A fitted model's guesses for possibly hypothetical materials (not calculations):

compound, space group, functional, remark, result
GdPtIn2, Cmcm, ML-PBEsol, -, resistivity at 300 K 27.9 μΩ cm
Ba3H4N4O4, I-4, ML-r²SCAN+rVV10, -, formation energy -1.33 eV/atom
ZnSnInOx glass (Zn:Sn:In = 42:34:24), -, ML-r²SCAN+rVV10, a learned potential made the glass, formation energy -1.69 eV/atom
amorphous Si25Au6As8S20Te41, -, an ML model of a learned potential, -, density 3.96 g/cm³